Estimates from a network trained on simulations for materials that may not exist (not simulated directly).

We ran ML-r²SCAN on Sr3YF9 (space group C2) (remark: without LO-TO splitting) and found that its ω_max(Γ) is 432 1/cm.
We ran ML-r²SCAN on amorphous Fe49Y28Sr23 oxide (remark: a learned potential made the glass) and found that its low-frequency dielectric constant is 14.8.
We ran ML-G0W0 with spin-orbit coupling on monoclinic Cu₄SiSn₃As₄P₄ (space group Cc) and found that its estimated band gap is 0.37 eV.
We ran ML-HSE06 on CsBa2SnSe4Br (space group I4/mcm) and found that its high-frequency dielectric constant ε_∞ is 4.76.
We ran ML-r2SCAN+rVV10 with HSE06 band edges on the Ni (111)/1L HfS₂ contact (remark: this method failed a lab check) and found that its n-type Schottky barrier is 0.36 eV.
When tetragonal La₆FeBr₁₀ (space group P4₁) is calculated with ML-r2SCAN+rVV10, the effective mass (holes) is 7.5 m₀.
When orthorhombic Ba₄CaS₅ (space group Immm) (temperature: 300 K) is calculated with ML-r2SCAN+rVV10, the κ_lat without phonon-isotope scattering is 3.8 W/(m·K).
We ran ML-r²SCAN on Sr2GaTaO6 (space group I4/m) and found that its estimated band gap is 4.73 eV.
When Mg40.3P6O50.5N3.2 glass is calculated with ML-r2SCAN+rVV10 (remark: a learned potential made the glass), the density is 2.96 g/cm^3.
When monoclinic CaGa₂O₄ (space group P2₁/c) is calculated with ML-r2SCAN+rVV10, the B_0 is 90 GPa.
We ran ML-r²SCAN on LaSBr (space group P63/mmc) (remark: without LO-TO splitting) and found that its ω_max(Γ) is 276 1/cm.
We ran ML-HSE06 on PbLa2I2 (space group P-3m1) and found that its estimated band gap is 0.46 eV.